amorphous Co81La19
functional: ML-r2SCAN meta-GGA
remark: a learned potential made the glass
mass density (ρ): 7.85 g/cm³

melt-quenched amorphous B21Co75Mo4
functional: ML-r2SCAN meta-GGA
remark: a learned potential made the glass
mass density (ρ): 8.47 g/cm³

glassy C9Ge61S20Se10
functional: ML-r²SCAN+rVV10
remark: a learned potential made the glass
mass density (ρ): 4.43 g/cm³

glassy Zr0.81Ca0.1P0.09O1.945
functional: ML-r²SCAN+rVV10
remark: a learned potential made the glass
mass density (ρ): 4.96 g/cm³

glassy Zn0.84Si0.16O1.16
functional: ML-r²SCAN+rVV10
remark: a learned potential made the glass
mass density (ρ): 4.90 g/cm³

amorphous Al64La32B4 oxide
functional: ML-r²SCAN+rVV10
remark: a learned potential made the glass
mass density (ρ): 4.35 g/cm³

amorphous Si72Al28 oxynitride with 11% N
functional: ML-r²SCAN+rVV10
remark: a learned potential made the glass
mass density (ρ): 2.50 g/cm³

amorphous Sb27Ge26Y32S15
functional: ML-r²SCAN+rVV10
remark: a learned potential made the glass
mass density (ρ): 5.43 g/cm³

amorphous Co78Te22 oxide
functional: ML-r²SCAN+rVV10
remark: a learned potential made the glass
mass density (ρ): 5.50 g/cm³

glassy As21Ge15Se64
functional: ML-r²SCAN+rVV10
remark: a learned potential made the glass
mass density (ρ): 4.24 g/cm³

amorphous Hf61La24Al15 oxide
functional: ML-r²SCAN+rVV10
remark: a learned potential made the glass
mass density (ρ): 7.85 g/cm³

glassy Li0.97Ti0.03O0.545
functional: ML-r²SCAN+rVV10
remark: a learned potential made the glass
mass density (ρ): 2.37 g/cm³